Machine-learning estimates, not calculations

With ML-estimated r²SCAN+rVV10, we obtain for Au(111) deposited on NiTe$_2$(0001) a work of separation per unit area of 1.15 J/m2.